Estimates for ideal, clean interfaces

Task: estimate the estimated r2SCAN+rVV10 result for ScAl<sub>3</sub>(111) with an AuSn(0001) overlayer.
Answer: work of separation 2.44 J/m²